compound  space group  system  method  formation energy of a pair of neighbouring anti-site defects [eV]
La4Zn4Si3Au  P4/mcc, #124  Zn_Si–Si_Zn double antisite, charge: 0  ML-r²SCAN  0.46
ordered In0.5Ga1.5O3  R3, #146  In_Ga–Ga_In double antisite, charge: 0  ML-r2SCAN+U  -0.03
Ru2ZrAl  Fm-3m, #225  Al_Zr–Zr_Al double antisite, charge: 0  ML-r²SCAN  0.63
Sn5B2P  I4/mcm, #140  B_Sn–Sn_B double antisite, charge: 0  ML-r²SCAN  2.43
BaAgZr2F11  I4_1/a, #88  Ag_Ba–Ba_Ag double antisite, charge: 0  ML-r²SCAN  1.01
ZnGa2S4  I-42d, #122  Zn_Ga–Ga_Zn double antisite, charge: 0  ML-r2SCAN+rVV10  0.70
SnVO4  C2/m, #12  single Sn ↔ V site swap, charge: 0  ML-r2SCAN+U  0.52
ScZnAl2  Cmcm, #63  Zn_Sc–Sc_Zn double antisite, charge: 0  ML-r²SCAN  1.98
TcBi2N3O11  P4/n, #85  Bi_Tc–Tc_Bi double antisite, charge: 0  ML-r²SCAN  2.23
Ca3Ga2O6  I4/mmm, #139  Ga_Ca–Ca_Ga double antisite, charge: 0  ML-r²SCAN  2.25
La2YO3  C2/m  La and Y on each other's sites, charge: 0  ML-r²SCAN  -0.09
Ni5CuB2  Immm  Cu and Ni on each other's sites, charge: 0  ML-r²SCAN  0.05
MgTiO3  R3c, #161  Mg_Ti–Ti_Mg double antisite, charge: 0  ML-r²SCAN  0.88
VGaSi2  P4_2/mnm, #136  Si_Ga–Ga_Si double antisite, charge: 0  ML-r²SCAN  0.38
BaYMgAlPt  P2_13, #198  Pt_Mg–Mg_Pt double antisite, charge: 0  ML-r²SCAN  1.50
BiSbS  Cm, #8  Sb_Bi–Bi_Sb double antisite, charge: 0  ML-r2SCAN+rVV10  -0.02
Ba6AlN5  P6_3/mcm, #193  Ba_Al–Al_Ba double antisite, charge: 0  ML-r²SCAN  3.24
SiAsS3  R-3  As and S on each other's sites, charge: 0  ML-r2SCAN+rVV10  2.11
Ga2O3  Pnma, #62  O_Ga–Ga_O double antisite, charge: 0  ML-r²SCAN  9.86
Sc3GaN  Pm-3m, #221  Ga_Sc–Sc_Ga double antisite, charge: 0  ML-r²SCAN  5.76
Ni2Pt4Cu3  C2/m, #12  Pt_Cu–Cu_Pt double antisite, charge: 0  ML-r²SCAN  0.10
Sr4Ni3  P6/mmm, #191  Ni_Sr–Sr_Ni double antisite, charge: 0  ML-r²SCAN  3.14
CeNbF6  I4/mmm  Ce and Nb on each other's sites, charge: 0  ML-r2SCAN+U  2.33
Y4SiC3  I4/mmm, #139  Si_Y–Y_Si double antisite, charge: 0  ML-r²SCAN  4.67
GeAs  Cmcm, #63  Ge_As–As_Ge double antisite, charge: 0  ML-r²SCAN  0.73
NiInPaS3  Cmcm, #63  Ni_Pa–Pa_Ni double antisite, charge: 0  ML-r2SCAN+rVV10  3.23
AuGaSiO5  Pnma, #62  Si_Ga–Ga_Si double antisite, charge: 0  ML-r²SCAN  1.99
RaBi2V2O9  Cmc2_1, #36  Bi_Ra–Ra_Bi double antisite, charge: 0  ML-r²SCAN  0.95
BiPtSi  Pnma  Bi and Pt on each other's sites, charge: 0  ML-r²SCAN  2.41
CaSeO4  P3_121, #152  Ca_Se–Se_Ca double antisite, charge: 0  ML-r2SCAN+U  5.60
PtFe2  Fd-3m  Fe and Pt on each other's sites, charge: 0  ML-r²SCAN  0.62
In2Bi3  P1, #1  In_Bi–Bi_In double antisite, charge: 0  ML-r²SCAN  0.13